# Machine-learning estimates for real and hypothetical materials (not simulated directly)

Calculations on Li2CdSiSe4 (I-42m) with ML-r2SCAN+rVV10 yield an electron effective mass in the ab plane of 0.240 m0.

With ML-DFT-r2SCAN, we obtain for Sr3RuIn3Sn2 (P-62m) an electrical resistivity times electron MFP of 25.0 ×10⁻¹⁶ Ω m².

With ML-r2SCAN+U, we obtain for CsMo2O6 (R-3) (at a temperature of 300 K) a median heat-carrier lifetime of 5.7 ps.

Calculations on Ti2V4In3B3 (C2/c) with ML-DFT-r2SCAN yield an electrical resistivity times electron MFP of 30.6 ×10⁻¹⁶ Ω m².

With ML-DFT-r2SCAN, we obtain for Sc2O2Te (P63/mmc) an average volume per atom of 15.7 A^3/atom.

With ML-DFT-r2SCAN, we obtain for SmScTi8Si2 (Fmm2) an unscreened Drude plasma energy of 1.85 eV.

Calculations on P63/mmc MoTe2 (0001) covered by P-3m1 Mg3Sb2 (0001), lattice match 2 with ML-r2SCAN+rVV10 with HSE06 band edges yield a conduction band offset ΔEc (positive if lower in MoTe2) of 0.45 eV.

Calculations on Ga6Cu14SnRu (C2/c) with ML-DFT-r2SCAN yield an elastic stiffness C11 of 209 GPa.

Calculations on ScLa2Ir3 (P-3m1) with ML-DFT-r2SCAN yield an ε2 at 1 eV excluding the intraband (Drude) term of 45.0.

With ML-r2SCAN+rVV10 with HSE06 band edges, we obtain for R-3m GeSb2Te4(0001) on F-43m AlSb(110) a conduction band offset ΔEc (positive if lower in AlSb) of -1.20 eV.

Calculations on YIr2GaSi (P4/nmm) with ML-DFT-r2SCAN yield an elastic stiffness C66 of 80.4 GPa.

With ML-DFT-r2SCAN, we obtain for LaNi4Te2 (P42/mnm) an ε2 at 1.25 eV excluding the intraband (Drude) term of 22.5.

With ML-DFT-r2SCAN, we obtain for CaPd2Ge2 (Pmmn) a Re εr at 633 nm wavelength of -8.4.

With ML-DD-r2SCANH, we obtain for K3Ho3GeSe4S6 (R-3m) (remark: 4f levels left out) an offset of the lowest direct gap above the band gap computed with DD-r²SCANH of 0.058 eV.

With ML-DFT-r2SCAN, we obtain for wurtz-stannite Ag2CdGeS4 a largest phonon DOS gap of 62 1/cm.

With ML-PBEsol+U, we obtain for YIrO4 (P21/c) an ε_ionic of 16.5.

Calculations on FrNaAl2Cl8 (R-3) with ML-r2SCAN+rVV10 yield an electron effective mass in the ab plane of 0.41 m0.

Calculations on Mg2Cd4CuSb (R-3m) with ML-DFT-r2SCAN yield a bulk-to-shear modulus ratio of 3.73.

Calculations on Mg9MnO10 (P-43n) with ML-r2SCAN+U yield a separation of the two highest valence bands in the VBM spin channel of 0.005 eV.

Calculations on Ca2Pd (Pnma) with ML-DFT-r2SCAN yield a formation enthalpy with spin-orbit coupling of -0.53 eV/atom.

With ML-DFT-r2SCAN, we obtain for ErCo2Si2 (I4/mmm) a Debye sound velocity vD of 4.10 km/s.

Calculations on NiHfSnS3 (Cm) with ML-r2SCAN+rVV10 yield a CIELAB lightness of 69.3.

With ML-DFT-r2SCAN, we obtain for Ti4RuS8 (C2/m) a cohesive energy (E_coh) of 5.18 eV/atom.

Calculations on FrLi2Pb3F9 (P-4) (at a temperature of 300 K) with ML-DFT-r2SCAN yield a lattice component of thermal conductivity (κl) of 0.77 W m⁻¹ K⁻¹.

Calculations on Bi3InO6 (R-3) with ML-DFT-HSE06 yield a n of 2.25.

Calculations on ZnInGaTe2Se2 (P1) with ML-r2SCAN+rVV10 and r2SCAN yield a piezoelectric coefficient d33 maximized over crystal orientation of 3.1 pC/N.

Calculations on neutral V_Hf in Ca2HfO4 (Pbam) (Hf-rich chemical potentials) with ML-DFT-r2SCAN yield an unrelaxed defect formation energy of 17.9 eV.

With ML-r2SCAN+rVV10, we obtain for CsRb2Cu3Y2 (R-3m) a formation enthalpy with spin-orbit coupling of 0.04 eV/atom.

Calculations on V_Ag in AgSiS (Pnma) (under the most favorable growth conditions for the defect) with ML-r2SCAN with HSE06 band edges (remark: further charges may be stable) yield a formation energy in the -1 charge state with the Fermi level at the valence band maximum of 0.84 eV.

With ML-DD-r2SCANH with spin-orbit coupling, we obtain for Bi2Te2S (Pnma) an offset of the lowest direct gap above the band gap computed with DD-r²SCANH of 0.064 eV.

With ML-r2SCAN with HSE06 band edges, we obtain for FeCo2Ga on 4H-SiC(000-1) (remark: this method failed a lab check) a hole barrier height of 1.75 eV.

With ML-r2SCAN shifted to the HSE06 gap + spin-orbit coupling, we obtain for Rb2YBiTe4 (P2/m) an estimated absorption onset energy minus bandgap of 0.144 eV.